Estimated by a model fitted to DFT

Crystal & Theory & Remark & Result \\
\hline
P4/mmm TiAl(101) on R-3m GeSb2Te4(0001) & ML-r²SCAN+rVV10 & this method failed a lab check: work of separation & work per unit area to separate the interface into two free surfaces 1.19 J m⁻² \\
YZn(110) [Pm$\bar{3}$m] on zirconium monotelluride (10$\bar{1}$1) [P$\bar{6}$m2] & ML-r²SCAN+rVV10 & - & work per unit area to separate the interface into two free surfaces 2.05 J m⁻² \\
Nb$_2$AlC(0001) [P6$_3$/mmc] on scandium monoselenide (100) [Fm$\bar{3}$m] & ML-r²SCAN+rVV10 & - & work per unit area to separate the interface into two free surfaces 2.4 J m⁻² \\
Zr$_3$AlN(021) [Cmcm] on cadmium selenide (100) [F$\bar{4}$3m] & ML-r²SCAN+rVV10 & this method failed a lab check: work of separation & work per unit area to separate the interface into two free surfaces 2.17 J m⁻² \\
titanium nitride (100) [Fm$\bar{3}$m] on actinium dihydride (111) [Fm$\bar{3}$m] & ML-r²SCAN+rVV10 & - & work per unit area to separate the interface into two free surfaces 1.05 J m⁻² \\
nickel(001)/α-silicon nitride-type silicon nitride (0001) stack & ML-r²SCAN+rVV10 & this method failed its lab check & reversible work per unit area to separate the interface into two free surfaces 2.96 J m⁻² \\
Gd$_3$BiO$_3$(100) [C2/m] on barium stannate (100) [Pm$\bar{3}$m] & ML-r²SCAN+rVV10 & - & work per unit area to separate the interface into two free surfaces 2.03 J m⁻² \\
neodymium monoselenide (100) [Fm$\bar{3}$m] on MnPd(110) [P4/mmm] & ML-r²SCAN+rVV10 & - & work per unit area to separate the interface into two free surfaces 1.87 J m⁻² \\
Co$_2$MnSn(111) [Fm$\bar{3}$m] on yttrium dihydride (111) [Fm$\bar{3}$m] & ML-r²SCAN+rVV10 & - & work per unit area to separate the interface into two free surfaces 2.68 J m⁻² \\
Fm-3m ZrN(100) on I4/mmm SnF4(001) & ML-r²SCAN+rVV10 & this method failed a lab check: work of separation & work per unit area to separate the interface into two free surfaces 2.82 J m⁻² \\
potassium bismuth sulfide (10$\bar{1}$4) [R$\bar{3}$m] on gallium selenide (0001) [P6$_3$/mmc] & ML-r²SCAN+rVV10 & - & work per unit area to separate the interface into two free surfaces 0.27 J m⁻² \\
P4/nmm ZrSiSe(001) on I-42d AgInTe2(110) & ML-r²SCAN+rVV10 & this method failed a lab check: work of separation & work per unit area to separate the interface into two free surfaces 0.21 J m⁻² \\
Tl(0001) on Sb2O3(100) (valentinite structure) & ML-r²SCAN+rVV10 & this method failed a lab check: a work of adhesion's change between two substrates & reversible work per unit area to separate the interface into two free surfaces 0.22 J m⁻² \\
neodymium scandate (101) [Pnma] on cadmium sulfide (100) [F$\bar{4}$3m] & ML-r²SCAN+rVV10 & - & work per unit area to separate the interface into two free surfaces 1.35 J m⁻² \\
hafnium carbide (100) [Fm$\bar{3}$m] on barium trisulfide (001) [P$\bar{4}$2$_1$m] & ML-r²SCAN+rVV10 & this method failed a lab check: work of separation & work per unit area to separate the interface into two free surfaces 1.01 J m⁻² \\
gold(001)/Sr-ended SrVO$_3$(001) stack & ML-r²SCAN+rVV10 & this method has passed no lab check, and failed one on pairs that react & reversible work per unit area to separate the interface into two free surfaces 1.26 J m⁻² \\
tin(110) [I4$_1$/amd] on MgAg(111) [Pm$\bar{3}$m] & ML-r²SCAN+rVV10 & - & work per unit area to separate the interface into two free surfaces 1.71 J m⁻² \\
tungsten mononitride (10$\bar{1}$2) [P$\bar{6}$m2] on NdZn(100) [Pm$\bar{3}$m] & ML-r²SCAN+rVV10 & - & work per unit area to separate the interface into two free surfaces 3.76 J m⁻² \\
nickel carbide (01$\bar{1}$2) [R$\bar{3}$c] on copper gallium diselenide (110) [I$\bar{4}$2d] & ML-r²SCAN+rVV10 & this method failed a lab check: work of separation & work per unit area to separate the interface into two free surfaces 2.12 J m⁻² \\
nickel(100) [Fm$\bar{3}$m] on BaNb$_4$O$_6$(001) [P4/mmm] & ML-r²SCAN+rVV10 & - & work per unit area to separate the interface into two free surfaces 1.87 J m⁻² \\
trititanium aluminide (0001) [P6$_3$/mmc] on MgCu$_2$(111) [Fd$\bar{3}$m] & ML-r²SCAN+rVV10 & - & work per unit area to separate the interface into two free surfaces 3.95 J m⁻² \\
beryllium telluride (110) [F$\bar{4}$3m] on VFeSb(110) [F$\bar{4}$3m] & ML-r²SCAN+rVV10 & - & work per unit area to separate the interface into two free surfaces 2.11 J m⁻² \\
titanium aluminide (101)/β-gallia-type gallium oxide (100) stack & ML-r²SCAN+rVV10 & this method failed a lab check: a work of adhesion's change between two substrates & reversible work per unit area to separate the interface into two free surfaces 1.29 J m⁻² \\
P4/nmm BaHCl(001) on Fd-3m ZnRh2O4(100) & ML-r²SCAN+rVV10 & - & work per unit area to separate the interface into two free surfaces 1.1 J m⁻² \\
lead(111) [Fm$\bar{3}$m] on dititanium nitride (110) [P4$_2$/mnm] & ML-r²SCAN+rVV10 & - & work per unit area to separate the interface into two free surfaces 2.72 J m⁻² \\
SmRh(110) [Pm$\bar{3}$m] on Ti$_3$AlN(110) [Pm$\bar{3}$m] & ML-r²SCAN+rVV10 & - & work per unit area to separate the interface into two free surfaces 3.44 J m⁻² \\
VNi$_3$(001) [I4/mmm] on sodium hydride (100) [Fm$\bar{3}$m] & ML-r²SCAN+rVV10 & this method failed a lab check: work of separation & work per unit area to separate the interface into two free surfaces 1.53 J m⁻² \\
copper(111) [Fm$\bar{3}$m] on YNiBi(100) [F$\bar{4}$3m] & ML-r²SCAN+rVV10 & this method failed a lab check: work of separation & work per unit area to separate the interface into two free surfaces 2.13 J m⁻² \\
yttrium pyrogermanate (001) [P4$_3$2$_1$2] on RuGe(100) [P2$_1$3] & ML-r²SCAN+rVV10 & - & work per unit area to separate the interface into two free surfaces 1.11 J m⁻² \\
niobium nitride (100) [Fm$\bar{3}$m] on PmPo(100) [Fm$\bar{3}$m] & ML-r²SCAN+rVV10 & - & work per unit area to separate the interface into two free surfaces 1.61 J m⁻² \\
ditungsten boride (211) [I4/mcm] on niobium nitride (10$\bar{1}$0) [P$\bar{6}$m2] & ML-r²SCAN+rVV10 & - & work per unit area to separate the interface into two free surfaces 3.33 J m⁻² \\
P-3m1 Ag2F(01-11) on Pm-3m ScAl3(110) & ML-r²SCAN+rVV10 & - & work per unit area to separate the interface into two free surfaces 2.7 J m⁻² \\